Q: What does ML-r2SCAN with HSE06 band edges give for the Zr5Si3/Ga2AsP (001) contact (remark: this method failed a lab check)?
A: The barrier height ΦBn is 0.96 eV.

Task: estimate the ML-r2SCAN meta-GGA result for trigonal Ag7Ir3Zn in P3m1.
Answer: plasma frequency 4.76 eV

Q: What does ML-r2SCAN meta-GGA give for As in Cu at 500 K?
A: The GB segregation free energy is -0.62 eV.

Task: estimate the ML-r2SCAN meta-GGA result for orthorhombic BaRhF5 in P2_12_12_1.
Answer: estimated bandgap 2.05 eV

Task: estimate the ML-r2SCAN on a learned potential's paths result for calcium interstitial migration in orthorhombic Ca4Fe5 in Pbam (path: the easiest).
Answer: migration energy 0.22 eV

Task: estimate the ML-r2SCAN meta-GGA result for orthorhombic Ca2InSbN4 in Pmn2_1.
Answer: electron effective mass 0.244 m_e

Q: What does ML-DFT (PBEsol) give for the (100) face of tetragonal La4YOAs4 in I4mm?
A: The WF is 3.06 eV.

Q: What does ML-r2SCAN meta-GGA give for tetragonal MgTi6Cs2 in P4_2/mnm?
A: The estimated bandgap is 0.00 eV.